Estimates from a network trained on simulations for materials that may not exist (not first-principles results):

| compound | space group | functional | predicted band gap [eV] |
|---|---|---|---|
| Sr4Rh2HfO9 | P321 | ML-HSE06 | 3.93 |
| TaNa3S4 | Fdd2 | ML-HSE06 | 3.59 |
| NiCaN2 | Ibam | ML-HSE06 | 0.00 |
| SrGa6Al6O19 | P63mc | ML-HSE06+D3 | 5.31 |
| SnPbS3 | P21/c | ML-HSE06 | 2.17 |
| Sr3Ag2PdO9 | P-3m1 | ML-HSE06 | 0.00 |
| TaInK2Se4 | I-42m | ML-HSE06 | 2.17 |
| Sr7YbO16 | Cm | ML-PBE0 | 3.91 |